Properties predicted by machine learning.

[ML-DFT (r2SCAN)] Cu3(SiO3)2(OLi)2 (P21/c): hole mass = 12.1 m_e
[ML-r2SCAN+rVV10] ZrN(100) (Fm-3m)/Zr3Al3C5(0001) (P63/mmc) (remark: this method failed a lab check): work of separation = 2.07 J/m²